Machine-learning estimates for materials that may not exist:

With ML-r2SCAN shifted to the HSE06 gap, we obtain for Tl6TeO6 (space group R-3) an ordinary refractive index at 589 nm of 2.8.
Calculations on CaBe2N2 (space group P42/m) with ML-r2SCAN shifted to the HSE06 gap yield an ordinary refractive index at 589 nm of 2.2.
Calculations on NaInSrF6 (space group P-31c) with ML-r2SCAN shifted to the HSE06 gap yield an ordinary refractive index at 589 nm of 1.4.
With ML-r2SCAN shifted to the HSE06 gap with spin–orbit coupling, we obtain for WZr2Te6 (space group P-6m2) an ordinary refractive index at 589 nm of 3.9.
Calculations on NaPbClF2 (space group P4mm) with ML-r2SCAN shifted to the HSE06 gap with spin–orbit coupling yield an ordinary refractive index at 589 nm of 1.8.
With ML-r2SCAN+rVV10 shifted to the HSE06 gap, we obtain for Cs2TlCd2Cl7 (space group I4/mmm) an ordinary refractive index at 589 nm of 1.8.
With ML-r2SCAN shifted to the HSE06 gap with spin–orbit coupling, we obtain for Sr4N2IBr (space group R-3m) an ordinary refractive index at 589 nm of 2.3.
With ML-r2SCAN+rVV10 shifted to the HSE06 gap, we obtain for Cs2AgBiF6 (space group I4/m) an ordinary refractive index at 589 nm of 1.7.
Calculations on CsRbI2 (space group R-3m) with ML-r2SCAN shifted to the HSE06 gap with spin–orbit coupling yield an ordinary refractive index at 589 nm of 1.7.
Calculations on Cs2PdTe3O12 (space group R-3m) with ML-r2SCAN shifted to the HSE06 gap yield an ordinary refractive index at 589 nm of 2.1.
With ML-r2SCAN+U shifted to the HSE06 gap, we obtain for AgCoRhF6 (space group P-31c) an ordinary refractive index at 589 nm of 1.8.
With ML-r2SCAN shifted to the HSE06 gap, we obtain for RbPdC2 (space group P4/mmm) an ordinary refractive index at 589 nm of 2.1.